Values estimated by a neural network for materials that may not exist (not first-principles results)

Calculations on YbFe6Ge6 [P6/mmm] with ML-DFT-r2SCAN yield a real part of the relative permittivity at 633 nm of 4.8.
With ML-DFT-r2SCAN, we obtain for Ge1 Li2 Te1 [R-3m, No. 166] a real part of the relative permittivity at 633 nm of 6.2.
Calculations on As2 Au1 La3 [Immm, No. 71] with ML-r2SCAN+rVV10 yield a real part of the relative permittivity at 633 nm of 7.1.
Calculations on K6 Pd1 Si2 [R-3m, No. 166] with ML-DFT-r2SCAN yield a real part of the relative permittivity at 633 nm of 2.2.
Calculations on N2 Pu2 S1 [I4/mmm, No. 139] with ML-DFT-r2SCAN yield a real part of the relative permittivity at 633 nm of 6.0.
Calculations on As4 B5 In5 La4 Zn4 [R3m, No. 160] with ML-r2SCAN+rVV10 yield a real part of the relative permittivity at 633 nm of 6.5.
With ML-DFT-r2SCAN, we obtain for Ca1 P2 Pt1 [P2/m, No. 10] a real part of the relative permittivity at 633 nm of 12.9.
With ML-DFT-r2SCAN, we obtain for B1 C8 Lu5 Re4 [Amm2, No. 38] a real part of the relative permittivity at 633 nm of 11.1.
With ML-DFT-r2SCAN, we obtain for Ag1 Hf4 Rh5 [P4/mmm, No. 123] a real part of the relative permittivity at 633 nm of 0.1.
With ML-r2SCAN+rVV10, we obtain for TlPm4Te3 [Cmmm] a real part of the relative permittivity at 633 nm of 1.8.
With ML-DFT-r2SCAN, we obtain for In3 Ir1 Mg4 [P4/mmm, No. 123] a real part of the relative permittivity at 633 nm of -21.9.
With ML-DFT-r2SCAN, we obtain for Ga14 Hf7 Tc1 Zr11 [Cm, No. 8] a real part of the relative permittivity at 633 nm of 2.9.
Calculations on Au3 Ir2 Pd1 [P-3m1, No. 164] with ML-DFT-r2SCAN yield a real part of the relative permittivity at 633 nm of -16.3.
With ML-r2SCAN+rVV10, we obtain for La6Ir2AsSe3 [C2/m] a real part of the relative permittivity at 633 nm of 9.5.
Calculations on Al1 Ni8 [I4/mmm, No. 139] with ML-DFT-r2SCAN yield a real part of the relative permittivity at 633 nm of -11.3.
With ML-DFT-r2SCAN, we obtain for Ga1 La1 Pt2 Zn1 [I-4m2, No. 119] a real part of the relative permittivity at 633 nm of -6.8.
Calculations on C1 In1 Ti1 V1 [P-6m2, No. 187] with ML-DFT-r2SCAN yield a real part of the relative permittivity at 633 nm of 6.9.
Calculations on C2 La2 Mo1 [P42/mnm, No. 136] with ML-DFT-r2SCAN yield a real part of the relative permittivity at 633 nm of 1.4.
With ML-DFT-r2SCAN, we obtain for NbPdAl [I4mm] a real part of the relative permittivity at 633 nm of 0.8.
Calculations on Ge4 Ni2 O1 [Fd-3m, No. 227] with ML-DFT-r2SCAN yield a real part of the relative permittivity at 633 nm of 1.6.
Calculations on ordered Ti0.5Hf0.5Al2 [Immm, No. 71] with ML-DFT-r2SCAN yield a real part of the relative permittivity at 633 nm of 4.4.
With ML-DFT-r2SCAN, we obtain for Sc9Al2Mo6Ru2 [Cm] a real part of the relative permittivity at 633 nm of 0.5.
Calculations on Tm6TaNb8O18 [P31m] with ML-DFT-r2SCAN yield a real part of the relative permittivity at 633 nm of 9.4.
Calculations on Fe1 Rh1 Th1 Tl1 [F-43m, No. 216] with ML-DFT-r2SCAN yield a real part of the relative permittivity at 633 nm of 1.3.
Calculations on Hf2 Nb1 Y1 [P4mm, No. 99] with ML-DFT-r2SCAN yield a real part of the relative permittivity at 633 nm of -3.5.
With ML-DFT-r2SCAN, we obtain for Ta1 Ti1 Zn4 [F-43m, No. 216] a real part of the relative permittivity at 633 nm of -1.8.
Calculations on Cd1 Fe2 P2 [C2/m, No. 12] with ML-DFT-r2SCAN yield a real part of the relative permittivity at 633 nm of 5.1.
With ML-DFT-r2SCAN, we obtain for Ag4 Ga3 Zn1 [Pmm2, No. 25] a real part of the relative permittivity at 633 nm of -25.2.
With ML-DFT-r2SCAN, we obtain for Ba1 Ca1 Sn3 [Cmce, No. 64] a real part of the relative permittivity at 633 nm of 5.8.
Calculations on Ti2GaN [P-42m] with ML-r2SCAN+rVV10 yield a real part of the relative permittivity at 633 nm of 4.2.
With ML-DFT-r2SCAN, we obtain for Rh5 Sc4 Y1 [P4/mmm, No. 123] a real part of the relative permittivity at 633 nm of -5.3.
With ML-DFT-r2SCAN, we obtain for Ba1 Co1 Rh1 Sr1 Zn1 [C2/m, No. 12] a real part of the relative permittivity at 633 nm of 0.8.